A fitted model's guesses (not simulated directly).

We ran ML-r²SCAN+rVV10 on Pd5B2(100) [C2/c] on a magnesium(10-10) [P6_3/mmc] substrate (remark: this method failed a lab check) and found that its W_sep is 2.91 J m-2. When Ca2Cu3O5 (Cmmm) is calculated with ML-DFT (r2SCAN), the average linear thermal expansion coefficient at 300 K is 12.5 10⁻⁶/K. We ran ML-r²SCAN+rVV10 on amorphous Sn-Hf-In-Ga-O (cation ratio Sn:Hf:In:Ga = 70:13:12:5) (remark: a learned potential made the glass) and found that its modulus of elasticity is 130 GPa. When the dimolybdenum boride–silicon(100) interface, with Hf segregated at the interface is calculated with ML-DFT (r2SCAN), the interfacial energy per unit area (γ_int) is 0.97 J m-2.